# Estimates from a network trained on simulations

* In0.1875Al0.3125Ga0.5As/ZnS heterostructure on a (001) ZnTe substrate: ML-HSE06 + spin-orbit coupling (remark: this method failed a lab check) band offset CBM(second layer) − CBM(first layer) 0.16 eV
* Sr2Ca3CoFe4O15 [R3m]: ML-r2SCAN+U predicted bandgap 0.00 eV
* LiAl6GaSe17 [P-1], temp. 300 K: ML-r2SCAN+rVV10 isotopically pure κ_ph 1.39 W/m-K
* NiMoO4 (nickel(II) molybdate) [P2_1/c], (011) face: ML-r2SCAN+U specific surface energy 0.47 J m-2
* SrFe3O(MoO4)3 [P21/m], neutral Mo vacancy, Mo-rich: ML-r2SCAN+U energy of formation 5.81 eV
* ScFeO3 [Pnma], (121) surface: ML-r2SCAN+U IP 6.35 eV
* a-SiO2/a-HfO2 heterostructure with a ternary oxide interlayer of 50 cation% Dy and 50 cation% In at a cation sheet density of 3.6×10¹⁴ cm⁻²: ML-r2SCAN (remark: a learned potential made the glass; this method failed a lab check; the HfO2 is largely crystalline) V_t shift -0.249 V
* C4F2O3 [P2_12_12_1]: ML-r2SCAN+rVV10 CBM effective mass 6.3 m_0
* SrZn15TeS15 [Pmn2_1]: ML-r2SCAN high-frequency dielectric constant 5.49
* SrPd11Pt [C2/m], (010) surface: ML-r2SCAN WF 4.45 eV
* C6H12F6N2OSi [P21], C vacancy: ML-HSE06 (remark: further charges may be stable) trap level E_t − E_v (0/-) 4.90 eV
* Sr4As2O(001) (I4/mmm) on BeSe(10-10) (P6_3mc): ML-r2SCAN+rVV10 with HSE06 band edges band offset VBM(film) − VBM(substrate) 1.11 eV
* amorphous Y90Ti10 oxide: ML-r2SCAN with HSE06's shift (remark: a learned potential made the glass; this method failed a lab check) predicted Tauc bandgap E_g 4.64 eV
* La4TiAg3 [P4/mmm]: ML-r2SCAN formation enthalpy -0.12 eV per atom
* Rb2GdYO4 [P-3m1], oxygen vacancy (V_{O}) diffusion, ion charge: -2, path: the easiest: ML-r2SCAN on a learned potential's paths barrier height for migration 1.09 eV
* Sr2FeSbO6 [Fm-3m]: ML-r2SCAN and HSE06 static k value 24.2
* LaAl0.5Lu0.5O3/Ba0.5Ca0.5SnO3 on BiScO3(001): an ML model of a dielectric-dependent hybrid + spin-orbit coupling (remark: this method failed a lab check) band offset VBM(first layer) − VBM(second layer) 1.03 eV
* Sr2PtCuO6 [P2_1/c]: ML-r2SCAN formation enthalpy -1.66 eV per atom
* β-Al0.25In0.5Ga1.25O3/β-Ga2O3 on β-In0.25Ga1.75O3(001): an ML model of a dielectric-dependent hybrid + spin-orbit coupling (remark: this method failed a lab check) band offset VBM(first layer) − VBM(second layer) 0.09 eV
* Na2Mg6Fe2SnTe2O17 [P2_1]: ML-HSE06 predicted bandgap 2.13 eV
* a-Nb0.52B0.29P0.19O2.21: ML-r2SCAN (remark: a learned potential made the glass) static dielectric constant ε_0 12.4
* ZnS/In0.375Ga0.625As0.5625P0.4375 heterostructure on a (001) GaP substrate: ML-HSE06 + spin-orbit coupling (remark: this method failed a lab check) band offset VBM(first layer) − VBM(second layer) -1.62 eV
* MgCN2(11-20) (R-3m) on FeGa3(001) (P4_2/mnm): ML-r2SCAN+rVV10 with HSE06 band edges band offset VBM(film) − VBM(substrate) -2.25 eV
* SrCa3CdO5 [Immm]: ML-r2SCAN+U and HSE06 high-frequency dielectric constant 3.65